Every entry in this file is a machine-learned estimate of what the listed functional would return, not a calculated or measured result. Some random noise has been added.

Applied to Cr(110) on sinoite-type Si2N2O(110) with Cl at a coverage of 0.38 ML trapped beneath the film (remark: not checked against measurements), surrogate DFT-r2SCAN gives the relaxed work of separation (impurity left on the energetically preferred surface) as 0.2 J/m².
What does surrogate r²SCAN+rVV10 give for the work of separation of Bi(0001)/Ti-terminated aluminium diboride-type TiB2(0001) with 1.3e15 atoms/cm² of S between film and substrate (remark: this method has passed no lab check, and failed one on pairs that react)? 0.57 J/m².
The surrogate DFT-r2SCAN value of the work of separation (relaxed separated slabs minus the joined interface, per unit area, with the impurity on its preferred side) for the Ni(111)/wurtzite-type AlN(10-10) interface with a sheet density of 4.9e14 F atoms per cm² (remark: not checked against measurements) is 1.42 J/m².
For the relaxed film-substrate work of separation of the W(110)/Si-terminated FeSi-type CoSi(111) boundary decorated with S impurities at 8.0e14 cm⁻² (remark: this method has passed no lab check, and failed one on pairs that react), surrogate r²SCAN+rVV10 yields 1.89 J/m².
Method: surrogate DFT-r2SCAN; property: interfacial work of separation (both surfaces relaxed, impurity retained by the one that binds it more strongly); structure: the Ga(010)/wurtzite-type BeO(11-20) interface with 2.0 N atoms per square nanometre (remark: not checked against measurements); value: about 0.61 J/m².
As for Ta(110)/HfO2(001) (tetragonal zirconia type) with 0.20 ML of N between film and substrate (remark: this method failed a lab check: a work of adhesion's change between two substrates), the film-substrate work of separation (including relaxation, with the impurity remaining on the surface where it is more stable) with surrogate r²SCAN+rVV10 comes out at 2.4 J/m².
The surrogate r²SCAN+rVV10 number for the work of separation (relaxed, with the impurity staying on whichever surface gives the lower energy) of the interface between RuAl(110) and HfO2(210) (polar orthorhombic hafnia type) containing an amount of O equivalent to 0.67 ML (remark: this method failed a lab check: a work of adhesion's change between two substrates) is 1.86 J/m².
As for the Bi(0001)/monoclinic tungsten trioxide-type WO3(001) stack with F at a dose of 7.4e14 cm^-2 between the layers (remark: this method failed a lab check: a work of adhesion's change between two substrates), the relaxed work of separation (impurity left on the energetically preferred surface) with surrogate r²SCAN+rVV10 comes out at 0.39 J/m².
